{"compound": "CaTi₀.₂₅Sn₀.₇₅O₃/LaSc₀.₂₅Ga₀.₇₅O₃ heterostructure on YInO₃(001)", "method": "an ML model of a dielectric-dependent hybrid + SOC", "remark": "this method failed a lab check", "Ev(first layer) - Ev(second layer) [eV]": -0.4}
{"compound": "Zr2Pt3Al5", "space_group": "Cmc21", "method": "ML-r2SCAN", "rigidity modulus [GPa]": 64}
{"compound": "Cs2SeO4(TeO3)2", "space_group": "P21/c", "system": "Sr on Cs's site", "method": "ML-HSE06", "remark": "further charges may be stable", "(+/0) charge transition level above the VBM [eV]": 3.2}
{"compound": "hexagonal Be₂ClZr₂ (101̄0)", "space_group": "P6₃/mmc, no. 194", "method": "ML-r2SCAN", "E_surf [J/m2]": 1.5}